# Estimates from a network trained on simulations for real and hypothetical materials

When the junction between LaScO3 and CaSnO3 grown on PbHfO3(001) is calculated with an ML model of a dielectric-dependent hybrid + spin-orbit coupling (remark: this method failed a lab check), the conduction band lineup (CaSnO3 measured from LaScO3) is -2.47 eV. We ran ML-HSE06 hybrid DFT on V4ZrS8 in R-3m and found that its predicted bandgap energy is 0.24 eV. When the crystalline TiAlN2/a-ZrO2 interface, with 2 interfacial O atoms per nm² is calculated with ML-r2SCAN meta-GGA (remark: a learned potential made the glass), the rigid work of separation is 4.24 J/m2. We ran ML-r2SCAN meta-GGA on Zn4AuPt2(110) in Cmmm and found that its surface energy σ is 1.14 J/m2.